Q: What does ML-r2SCAN+rVV10 with HSE06 band edges give for hexagonal Lu(10-10) deposited on cubic HoNiSb(110) (remark: this method failed a lab check; 4f levels left out)?
A: The electron barrier is 0.18 eV.

Q: What does ML-r2SCAN+rVV10 with HSE06 band edges give for tetragonal Ni3P(101) deposited on cubic CdSe(110) (remark: this method failed a lab check)?
A: The electron barrier is -0.01 eV.